Surrogate-model predictions

* full-Heusler Co2FeAl(110) with an orthorhombic ScSi(010) overlayer: ML-r2SCAN+rVV10 interfacial work of separation 2.8 J/m^2
* rhombohedral CaMgC2O6(10-14) with an orthorhombic Pt3Ge2(101) overlayer: ML-r2SCAN+rVV10 (remark: this method failed a lab check: work of separation) interfacial work of separation 0.5 J/m^2
* matlockite-type PbBrF(001) with a hexagonal LiO(10-12) overlayer: ML-r2SCAN+rVV10 interfacial work of separation 0.6 J/m^2
* orthorhombic Pt2Ge3(100) with a tetragonal Ti5Te4(110) overlayer: ML-r2SCAN+rVV10 interfacial work of separation 1.5 J/m^2
* cubic LaMg(100) with a face-centered cubic Au(100) overlayer: ML-r2SCAN+rVV10 interfacial work of separation 3.1 J/m^2
* pyrite-type PdSb2(100) with a C11b TaNi2(001) overlayer: ML-r2SCAN+rVV10 interfacial work of separation 2.8 J/m^2
* I-42d CuBSe2(101) on Fm-3m BaSe(100): ML-r2SCAN+rVV10 interfacial work of separation 0.8 J/m^2
* orthorhombic ZrGe2(010) with a face-centered cubic Au(110) overlayer: ML-r2SCAN+rVV10 interfacial work of separation 2.4 J/m^2